Q: What does ML-r²SCAN give for C10H14O [Cmc21]?
A: The Fröhlich electron-phonon coupling parameter for holes is 4.

Q: What does ML-r²SCAN give for BaLi3Ge4O12 [Cmc21]?
A: The Fröhlich electron-phonon coupling parameter for holes is 9.

Task: estimate the ML-r²SCAN result for CaGd2PtO6 (calcium gadolinium platinum oxide) [R3].
Answer: Fröhlich electron-phonon coupling parameter for holes 4

Q: What does ML-r2SCAN+rVV10 and r2SCAN give for CuSbSe2 [Pnma]?
A: The Fröhlich electron-phonon coupling parameter for holes is 0.9.

Q: What does ML-r²SCAN give for BaSrCaWO6 [P-1]?
A: The Fröhlich electron-phonon coupling parameter for holes is 7.

Q: What does ML-r²SCAN give for Fe3Ag5Bi3AuF26 [R-3]?
A: The Fröhlich electron-phonon coupling parameter for holes is 9.

Task: estimate the ML-r²SCAN result for Ag2B2TeO3 [C2].
Answer: Fröhlich electron-phonon coupling parameter for holes 1.6

Task: estimate the ML-r²SCAN result for Ag2CdGeS4 [Pmn21].
Answer: Fröhlich electron-phonon coupling parameter for holes 1.0

Q: What does ML-r²SCAN give for SrBaZnAsP [Cmc21]?
A: The Fröhlich electron-phonon coupling parameter for holes is 0.8.

Q: What does ML-r²SCAN give for CaAg2HfO4 (calcium silver hafnium oxide) [P2]?
A: The Fröhlich electron-phonon coupling parameter for holes is 2.7.

Task: estimate the ML-r²SCAN result for LiMo2AsO8 [C2/c].
Answer: Fröhlich electron-phonon coupling parameter for holes 5

Q: What does ML-r²SCAN give for Ra2SrAs6O12 [P1]?
A: The Fröhlich electron-phonon coupling parameter for holes is 8.